1L-Sb2Te3/ruthenium(11-20) interface by ML-r2SCAN+rVV10 → unrelaxed work of adhesion 4.24 J m⁻²
monolayer MoSSe (S side down) on Pb(111) by ML-r2SCAN+rVV10 → unrelaxed work of adhesion 0.46 J m⁻²
monolayer h-BN on Pd(111) by ML-r2SCAN+rVV10 → unrelaxed work of adhesion 0.54 J m⁻²
1L-SnS2/copper(100) interface by ML-r2SCAN+rVV10 → unrelaxed work of adhesion 3.89 J m⁻²
1L-BiOBr/iridium(111) interface by ML-r2SCAN+rVV10 → unrelaxed work of adhesion 0.44 J m⁻²
1L-SnSe2/iridium(111) interface by ML-r2SCAN+rVV10 → unrelaxed work of adhesion 2.80 J m⁻²
1L-PtSe2/tin(101) interface by ML-r2SCAN+rVV10 → unrelaxed work of adhesion 0.48 J m⁻²
1L-MoS2/molybdenum(110) interface by ML-r2SCAN+rVV10 → unrelaxed work of adhesion 1.93 J m⁻²
1L-BiOI/cobalt disilicide (111) interface by ML-r2SCAN+rVV10 → unrelaxed work of adhesion 0.28 J m⁻²
1L-PdSe2/aluminum(111) interface by ML-r2SCAN+rVV10 → unrelaxed work of adhesion 2.28 J m⁻²
1L-ZrS2/rhodium(111) interface by ML-r2SCAN+rVV10 → unrelaxed work of adhesion 1.92 J m⁻²
monolayer TiS3 on Ru(10-11) by ML-r2SCAN+rVV10 → unrelaxed work of adhesion 4.17 J m⁻²
monolayer SnSe on NbN(100) by ML-r2SCAN+rVV10 → unrelaxed work of adhesion 1.52 J m⁻²
1L-PdSe2/copper(100) interface by ML-r2SCAN+rVV10 → unrelaxed work of adhesion 2.01 J m⁻²
1L-HfSe2/tin(100) interface by ML-r2SCAN+rVV10 → unrelaxed work of adhesion 0.40 J m⁻²
1L-GaSe/vanadium nitride (100) interface by ML-r2SCAN+rVV10 → unrelaxed work of adhesion 0.44 J m⁻²
1L-Sb2Te3/ruthenium(0001) interface by ML-r2SCAN+rVV10 → unrelaxed work of adhesion 1.99 J m⁻²
1L-MoS2/platinum(100) interface by ML-r2SCAN+rVV10 → unrelaxed work of adhesion 1.68 J m⁻²
1L-WSSe (S side down)/magnesium(10-10) interface by ML-r2SCAN+rVV10 → unrelaxed work of adhesion 0.56 J m⁻²
1L-WSSe (S side down)/Ti3C2Cl2 interface by ML-r2SCAN+rVV10 → unrelaxed work of adhesion 0.29 J m⁻²
1L-InSe/zinc(0001) interface by ML-r2SCAN+rVV10 → unrelaxed work of adhesion 0.35 J m⁻²
1L-α-In2Se3 (tetrahedral indium down)/dicalcium nitride interface by ML-r2SCAN+rVV10 → unrelaxed work of adhesion 3.06 J m⁻²
1L-MoTe2/tantalum(100) interface by ML-r2SCAN+rVV10 → unrelaxed work of adhesion 1.91 J m⁻²
1L-WS2/copper(111) interface by ML-r2SCAN+rVV10 → unrelaxed work of adhesion 0.83 J m⁻²
monolayer HfSe2 on 1T-TaS2 by ML-r2SCAN+rVV10 → unrelaxed work of adhesion 0.27 J m⁻²
monolayer Sb2Te3 on ZrSiTe by ML-r2SCAN+rVV10 → unrelaxed work of adhesion 0.28 J m⁻²
monolayer α-In2Se3 (tetrahedral In down) on Rh(110) by ML-r2SCAN+rVV10 → unrelaxed work of adhesion 2.82 J m⁻²
1L-GeSe/cobalt(0001) interface by ML-r2SCAN+rVV10 → unrelaxed work of adhesion 2.50 J m⁻²
1L-TiS3/tantalum disulfide interface by ML-r2SCAN+rVV10 → unrelaxed work of adhesion 0.30 J m⁻²
monolayer PtS2 on Rh(110) by ML-r2SCAN+rVV10 → unrelaxed work of adhesion 2.28 J m⁻²
1L-Bi2Te3/zinc(0001) interface by ML-r2SCAN+rVV10 → unrelaxed work of adhesion 0.45 J m⁻²
1L-PdS2/bismuth(01-12) interface by ML-r2SCAN+rVV10 → unrelaxed work of adhesion 0.37 J m⁻²